Estimates, from a fitted model

For each compound: ML-estimated band gap [eV]; ML-estimated formation enthalpy [eV/atom]; ML-estimated total thermal conductivity [W/m·K]
CdIr2S6, 1.30 -0.47 12
Hf0.9Zr0.1S3, 2.06 -1.53 4.1
Gd1.95Yb0.05O3, 5.50 -3.80 4.6
Hg2.4Eu0.6PS4Cl, 2.35 -0.76 0.52
Sr2GeS3F2, 3.10 -2.41 1.5
ZrHfO6, 4.70 -2.89 4.6
NaS4NbZn, 2.24 -1.10 1.3
hexagonal Al0.9Ga0.1N (P63mc), 5.67 -1.56 29